Machine-learning estimates, not calculations

When the N_Sb-Sc_Ga complex in zinc-blende GaSb is calculated with estimated HSE06, the binding energy at E_F = mid-gap is 0.59 eV.
We ran ML-estimated HSE06 on the 1NN complex of Bi occupying one Ge site with Cl occupying one Ge site in diamond-cubic Ge and found that its energy gain upon Bi_Ge(+1) + Cl_Ge(0) → Bi_Ge–Cl_Ge(+1) is 1.12 eV.
We ran estimated HSE06 on Ca on Ge's site next to interstitial Fe in quartz-type GeO2 and found that its reaction energy gain for Ca_Ge(-2) + Fe_i(+1) → Ca_Ge–Fe_i(-1) is 2.22 eV.
We ran ML-HSE06 on a nearest-neighbor pair of Zn in place of one W atom and Cl replacing a S atom in bulk 2H-WS2 and found that its binding energy (positive if they attract) (Cl_S(+1) + Zn_W(-1) → Cl_S–Zn_W(0)) is 1.34 eV.
When fluorine on the tellurium site next to nitrogen on the tellurium site in zinc-blende CdTe is calculated with estimated HSE06, the binding energy (positive if they attract) (between neutral defects) is 1.96 eV.
When Zn on Ga's site next to interstitial O in β-Ga2O3 is calculated with ML-estimated HSE06, the reaction energy gain for Zn_Ga(-1) + O_i(-2) → Zn_Ga–O_i(-3) is -0.63 eV.
When a complex of substitutional iron on the gallium sublattice and a silicon atom occupying a gallium site in crystalline InGaZnO4, with Ga and Zn ordered in rows is calculated with surrogate HSE06, the energy lowering upon pairing, Fe_Ga(0) + Si_Ga(+1) → Fe_Ga–Si_Ga(+1) is 0.1 eV.
We ran ML-HSE06 on the N_i defect immediately neighbouring interstitial Cr in tetragonal SrTiO3 and found that its binding energy of the pair in charge state +1 is 0.47 eV.